ML-r²SCAN with hybrid band edges gives a-Zr0.9B0.1O1.95 on a ML molybdenum disulfide substrate (remark: a learned potential made the glass; this method failed a lab check) an electron barrier of 1.86 eV.
ML-r²SCAN+U predicts that monoclinic Ca3Ni2Si4O14 (C2/c, No. 15) has an electron effective mass of 9.0 electron masses.
an ML model of a learned potential predicts that amorphous As43Sb11S46 has a density of 3.58 g/cm³.
ML-r²SCAN+rVV10 gives tetragonal Ho4O5 (P4_2mc, No. 105) (remark: 4f levels left out) a predicted band gap of 0.45 eV.
ML-r²SCAN+rVV10 with HSE06 band edges gives bismuth (0001)/lanthanum aluminate (10−10) an electron barrier of 2.05 eV.
ML-HSEsol predicts that KAgNb2O6 (Pbcn) has a predicted band gap of 3.43 eV.
ML-r²SCAN+rVV10 predicts that monoclinic CuPuF6 (C2/m, No. 12) has an electron effective mass of 6.8 electron masses.
ML-r²SCAN+rVV10 gives potassium (110)/calcium fluoride (111) (remark: this method failed a lab check) a work of separation of 0.19 J/m².